Machine-learning estimates, not calculations

Q: What does ML-estimated r2SCAN+rVV10 give for RbHoSe2(10-11) [R-3m] covered by Na(100) [Im-3m] (remark: this method failed a lab check: work of separation)?
A: The work of separation (WoS) is 0.51 J m⁻².

Q: What does ML-estimated r2SCAN+rVV10 give for F-43m ZrCoBi(110) on Pbcm TlF(100)?
A: The work of separation (WoS) is 0.48 J m⁻².

Task: estimate the ML-estimated r2SCAN+rVV10 result for Pm-3m NiAl(110) on P42/mnm Ti2N(110).
Answer: work of separation (WoS) 3.41 J m⁻²

Q: What does ML-estimated r2SCAN+rVV10 give for a La(111)/CeO2(110) stack (remark: this method failed a lab check: a work of adhesion's change between two substrates)?
A: The interfacial cleavage energy is 2.62 J m⁻².

Task: estimate the ML-estimated r2SCAN+rVV10 result for La2O2S(0001) [P-3m1] covered by PbTe(111) [Fm-3m].
Answer: work of separation (WoS) 0.32 J m⁻²

Task: estimate the ML-estimated r2SCAN+rVV10 result for P213 PtAl(100) on P-3m1 Ti2O(10-10).
Answer: work of separation (WoS) 3.91 J m⁻²

Task: estimate the ML-estimated r2SCAN+rVV10 result for InGaO3(11-20) [P63/mmc] covered by LaS(100) [Fm-3m] (remark: this method failed a lab check: work of separation).
Answer: work of separation (WoS) 2.54 J m⁻²

Task: estimate the ML-estimated r2SCAN+rVV10 result for InGaN2(100) [Pmc21] [wurtzite (11-20)] covered by CaHI(001) [P4/nmm].
Answer: work of separation (WoS) 0.43 J m⁻²

Q: What does ML-estimated r2SCAN+rVV10 give for VN(100) [Fm-3m] covered by Pt2Si(100) [I4/mmm]?
A: The work of separation (WoS) is 1.79 J m⁻².

Q: What does ML-estimated r2SCAN+rVV10 give for Na2Te(110) [Fm-3m] covered by ZnS(110) [F-43m]?
A: The work of separation (WoS) is 0.66 J m⁻².

Task: estimate the ML-estimated r2SCAN+rVV10 result for Cmcm Pd3Te2(010) on P-4m2 AlInAs2(100) [zincblende (110)] (remark: this method failed a lab check: work of separation).
Answer: work of separation (WoS) 1.12 J m⁻²

Task: estimate the ML-estimated r2SCAN+rVV10 result for R-3m Sb(01-15) on P6/mmm NbAu2(10-10).
Answer: work of separation (WoS) 2.49 J m⁻²

Task: estimate the ML-estimated r2SCAN+rVV10 result for V2C(010) [Pbcn] covered by Ti3Al(0001) [P63/mmc].
Answer: work of separation (WoS) 4.74 J m⁻²

Task: estimate the ML-estimated r2SCAN+rVV10 result for NbRh3(110) [Pm-3m] covered by YPt2(110) [Fd-3m].
Answer: work of separation (WoS) 4.61 J m⁻²

Task: estimate the ML-estimated r2SCAN+rVV10 result for Mo5Ge3(110) [I4/mcm] covered by Nb2Se3(10-1) [P21/m].
Answer: work of separation (WoS) 1.44 J m⁻²

Q: What does ML-estimated r2SCAN+rVV10 give for F-43m ZnSe(111)A on P-3m1 La2O3(01-11)?
A: The work of separation (WoS) is 0.59 J m⁻².

Q: What does ML-estimated r2SCAN+rVV10 give for Ni3Sn4(001) [C2/m] covered by YCu5(10-10) [P6/mmm]?
A: The work of separation (WoS) is 2.46 J m⁻².

Q: What does ML-estimated r2SCAN+rVV10 give for Fddd Ag2SO4(001) on P312 SrGeTeO6(0001)?
A: The work of separation (WoS) is 0.61 J m⁻².

Task: estimate the ML-estimated r2SCAN+rVV10 result for P63/mmc Tm(10-10) on P-3m1 La2O2S(0001) (remark: this method failed a lab check: work of separation).
Answer: work of separation (WoS) 1.68 J m⁻²

Task: estimate the ML-estimated r2SCAN+rVV10 result for ZnSe(110) [F-43m] covered by TaN(11-20) [P-6m2] (remark: this method failed a lab check: work of separation).
Answer: work of separation (WoS) 1.52 J m⁻²

Q: What does ML-estimated r2SCAN+rVV10 give for I4/m Ta4N5(001) on P-62m Pt2Ge(10-10)?
A: The work of separation (WoS) is 2.45 J m⁻².

Q: What does ML-estimated r2SCAN+rVV10 give for BaI2(001) [Pnma] covered by W(111) [Im-3m] (remark: this method failed a lab check: work of separation)?
A: The work of separation (WoS) is 0.83 J m⁻².

Q: What does ML-estimated r2SCAN+rVV10 give for a Ni(001)/Mo-ended Mo3Si(110) stack (remark: this method has passed no lab check, and failed one on pairs that react)?
A: The interfacial cleavage energy is 4.85 J m⁻².

Task: estimate the ML-estimated r2SCAN+rVV10 result for CaSc2O4(100) [Pnma] covered by TaN(100) [Fm-3m] (remark: this method failed a lab check: work of separation).
Answer: work of separation (WoS) 1.45 J m⁻²

Q: What does ML-estimated r2SCAN+rVV10 give for BaAl2O4(0001) [P6322] covered by Si(111) [Fd-3m]?
A: The work of separation (WoS) is 1.71 J m⁻².

Q: What does ML-estimated r2SCAN+rVV10 give for a Tl(0001)/LaInO3(100) stack (remark: this method failed a lab check: a work of adhesion's change between two substrates)?
A: The interfacial cleavage energy is 0.78 J m⁻².

Task: estimate the ML-estimated r2SCAN+rVV10 result for Hf3AlN(001) [Cmcm] covered by LiPd(10-11) [P-6m2].
Answer: work of separation (WoS) 2.72 J m⁻²

Task: estimate the ML-estimated r2SCAN+rVV10 result for I41/amd ZrSiO4(100) on I4/mmm Sm2O2Te(101).
Answer: work of separation (WoS) 1.09 J m⁻²

Q: What does ML-estimated r2SCAN+rVV10 give for P63mc PbI2(0001) on R-3m NaLuS2(0001)?
A: The work of separation (WoS) is 0.26 J m⁻².

Q: What does ML-estimated r2SCAN+rVV10 give for Cr3Si(100) [Pm-3n] covered by Sc3InN(100) [Pm-3m]?
A: The work of separation (WoS) is 4.22 J m⁻².

Q: What does ML-estimated r2SCAN+rVV10 give for CuSe2(010) [Pnnm] covered by Pd4Se(100) [P-421c]?
A: The work of separation (WoS) is 2.05 J m⁻².

Task: estimate the ML-estimated r2SCAN+rVV10 result for P21/c Pt5Se4(001) on Fd-3m ZrMo2(111).
Answer: work of separation (WoS) 3.29 J m⁻²